Estimates, from a fitted model

# ML-estimated band gap energy [eV]; ML-estimated average volume per atom [Å³ per atom]; ML-estimated thermal conductivity [W/(m K)]
Cu1.6Cd0.02Zn1.23Sn0.98Se4 is 1.08 23.2 2.76
CaFeAs1.88I0.12O7 is 2.38 12.99 3.14
Zr0.5Pt0.5I3 (Pmmn, no. 59) is 1.37 37.1 0.98
V0.4Fe0.6O2 is 1.51 11.70 5.6
Ni2 O7 Os2 is 0.29 10.17 9.1
Hg1 In1 Rb1 S3 is 2.66 27.9 0.71
Ce2 Cl2 Na6 O9 Si2 is 3.61 15.16 1.83
Cs2 K2 S5 is 2.38 33.7 0.85
TlCu2.4Ag0.6S2 is 1.06 18.94 0.392
Ba3 Br1 P1 Se4 (P63mc, no. 186) is 2.50 31.9 0.68
Cs2Sc8Se13 is 1.38 26.4 1.71
B1 Ga1 Ni2 Te5 is 0.45 23.2 1.93
Ba3Sb2 is 0.81 42.0 0.95
O10 P1 Zr2 is 4.98 16.01 3.63
BaGe0.98Si0.02B2O6 is 5.48 11.68 3.66
Zn2.98Sr0.02N2 (Ia-3, no. 206) is 1.31 11.71 6.5